Estimates, from a fitted model

For each compound: ML-estimated energy gap [eV]; ML-estimated Debye temperature [kelvin]
Cu₁.₁₉₇₆Tl₀.₀₂₄₄Ga₅.₁₈₇Se₇.₅₉₁ | 1.80 258
Y₃Fe₀.₂₅Al₄.₇₅O₁₂ | 4.01 718
NaTb₃Nb₂VO₁₆ | 2.99 372
CsVS₂O₇ | 2.40 278
Ca(NH₃)₂F₂ | 6.90 400
RbTaGe₂.₄Si₀.₆O₉ | 4.60 384
Mn₀.₆Co₀.₄S₃P | 2.23 251
GaSb0.79As0.21 | 0.65 282
BaCu₇Se₅Br | 1.18 202
La₂Al₀.₃₃Sb₀.₉₆In₀.₀₄S₅ | 1.93 258
Si₃NiAg₂Se₈ | 1.40 186
CeCaSb₀.₆P₁.₄ | 0.76 274
In₀.₉₄Ni₀.₀₆NbO₄ | 4.08 464
Cu₁.₉Ag₀.₁WSe₄ | 1.67 181
Sn₁.₀₃Te₀.₇₅Se₀.₂₅ | 0.23 198
Ge₀.₀₈Te₀.₀₆Pb₀.₉₂Se₀.₉₄ | 0.24 173
BeSnP₂ | 1.63 441
Gd2PdS5 | 1.28 274
Zn2Br0.7NCl0.3 | 3.11 296
SrYS(BS₃) | 3.22 303
BaZr₀.₉₉₉₉La₀.₀₀₀₁O₃ | 4.86 546
K0.15LuTl0.85Te2 | 1.09 151
P₀.₂Hf₀.₅N₀.₅Se₁.₈ | 1.45 188
Si₀.₂Ge₀.₈Se | 1.35 208
Y₂Er₃I₈Br₃ | 1.23 138
Ba₃GdNb₃O₁₂ | 4.02 394
TlPbPSe₄ (P2₁/m) | 1.60 135
ZnGa₆Pb₅S₁₂.₇₅Se₂.₂₅ | 2.22 216
Nb₀.₄Ta₁.₆PtSe₇ | 0.64 188
Hf₀.₁Ti₀.₉Se₂ | 0.08 228
As₆PdRb₂Se₁₂ | 1.36 159
VCoTe₂O₈ | 2.18 364